None of the values below was calculated or measured; each is a machine-learned estimate of what the named method would yield. Some random noise has been added.

Modelling one C atom in an interstitial position bound to a vacancy with one P on neighbouring lattice sites in diamond-cubic germanium (Fd-3m) with surrogate HSE06 hybrid DFT, one finds that the trapping energy (energy released when the neutral cluster binds one more neutral interstitial) is 3.5 eV.
For a system consisting of Ta on Ge's site next to interstitial Ni in diamond-cubic Ge (Fd-3m), the surrogate HSE06 hybrid DFT binding energy of the complex (isolated defects minus complex) for neutral pair from neutral constituents is 1.9 eV.
The surrogate r2SCAN meta-GGA data give the work of separation after relaxation for the interface between TiN(001) and Ti-ended 312 MAX-type Ti$_{3}$AlC$_{2}$(0001) containing Mg at a coverage of 0.41 ML (remark: not checked against measurements) as 1.2 J/m².
The short answer is that the surrogate r2SCAN meta-GGA segregation energy (energy change on moving the dopant from inside the semiconductor to its most stable interface site) for FeGe (FeSi type) on Ge(110) with Si occupying one Ge site at the interface (remark: an idealized interface) is -0.43 eV.
